Machine-learning estimates, not calculations

Task: estimate the estimated HSE06 result for a nearest-neighbor P_Si–Be_C pair in 4H-SiC (space group P63mc, hexagonal).
Answer: binding energy (positive = bound) for neutral pair from neutral constituents 3.86 eV

Q: What does ML-estimated HSE06 give for a nearest-neighbor Sb_Ge–C_Ge pair in Ge?
A: The binding energy (positive = bound) for C_Ge^0 + Sb_Ge^+ + 2 e⁻ -> (C_Ge–Sb_Ge)^- is 0.13 eV.

Task: estimate the ML-predicted HSE06 result for a nearest-neighbor Cd_In–B_In pair in InP.
Answer: binding energy (positive = bound) for B_In^0 + Cd_In^- -> (B_In–Cd_In)^- 0.04 eV

Task: estimate the ML-estimated HSE06 result for a nearest-neighbor Ti_Al–Sn_Al pair in AlN.
Answer: binding energy (positive = bound) for neutral pair from neutral constituents 0.66 eV

Q: What does estimated r2SCAN give for zirconium diffusing interstitially in rhombohedral TaLiO3 (space group R3c, rhombohedral) (2+ charge state)?
A: The migration barrier is 1.98 eV.

Task: estimate the ML-predicted HSE06 result for a nearest-neighbor O_i–Co_i pair in Si.
Answer: binding energy (positive = bound) for EF at midgap 0.41 eV

Task: estimate the estimated HSE06 result for a nearest-neighbor Sn_Hf–Fe_Hf pair in monoclinic HfO2 (space group P21/c, monoclinic).
Answer: binding energy (positive = bound) for neutral pair from neutral constituents 0.04 eV

Task: estimate the ML-estimated HSE06 result for a nearest-neighbor Li_i–S_As pair in GaAs (remark: shallow levels aren't counted).
Answer: (0/2+) charge transition level above the VBM 1.14 eV

Q: What does surrogate HSE06 give for P on Si's site next to interstitial Na in β-Si3N4 (space group P63/m) (remark: shallow levels aren't counted)?
A: The (2-/0) charge transition level above the VBM is 4.37 eV.

Q: What does ML-predicted HSE06 give for a nearest-neighbor Sc_Sn–N_O pair in rutile SnO2?
A: The binding energy (positive = bound) for N_O^4+ + Sc_Sn^0 -> (N_O–Sc_Sn)^4+ is 2.48 eV.

Q: What does ML-estimated HSE06 give for a nearest-neighbor S_O–In_Al pair in alpha-Al2O3 (space group R-3c, rhombohedral)?
A: The binding energy (positive = bound) for neutral pair from neutral constituents is 0.26 eV.

Task: estimate the ML-estimated HSE06 result for a nearest-neighbor C_Zn–Ag_Zn pair in ZnO.
Answer: binding energy (positive = bound) for Ag_Zn^- + C_Zn^2+ -> (Ag_Zn–C_Zn)^+ 1.51 eV